Machine-learning estimates for known or invented materials (not simulated directly):

[ML-r2SCAN] intermetallic YZnAl in No. 187: ε2 at 5 eV excluding the intraband (Drude) term = 9.3
[ML-r²SCAN+rVV10] Ca2MgIn4Ge2Se13 in No. 143: hydrostatic pressure coefficient of the energy gap = 23 meV/GPa